Surrogate-model predictions for known or invented materials

We ran ML-r2SCAN+rVV10 on amorphous As20Te46Se15S19 (remark: a learned potential made the glass) and found that its Young's modulus of elasticity is 17.3 GPa. When melt-quenched amorphous Al0.91Si0.09O1.124N0.281 is calculated with ML-r2SCAN+rVV10 (remark: a learned potential made the glass), the formation energy is -2.78 eV atom⁻¹. We ran ML-r2SCAN with HSE06 band edges on an O self-interstitial in Nd7LuW4O24 (Fdd2) (in the growth that favours it most) (remark: further charges may be stable) and found that its midgap formation energy is 1.92 eV. We ran ML-r²SCAN on Ba2Ni2As4IrPt (I-4m2) and found that its shear modulus of elasticity is 31.9 GPa. When CoNi8Rh4 (C2/m) is calculated with ML-r²SCAN, the estimated VBM–CBM gap is 0.00 eV. We ran ML-r²SCAN on a (100)-oriented surface of NaLiRh5Zn5In20 (Cm) and found that its H2O adsorption energy using the regularized-restored SCAN (r²SCAN) functional is -0.67 eV. We ran ML-r2SCAN+rVV10 with HSE06 band edges on a F dopant on a Te site in MgCd2Te3 (Cc) (in the growth that favours it most) (remark: further charges may be stable) and found that its midgap formation energy is 1.78 eV. When BaBi3O4TeI (Pmn21) (at 300 K) is calculated with ML-r²SCAN, the kL (no isotope scattering) is 1.51 W m-1 K-1.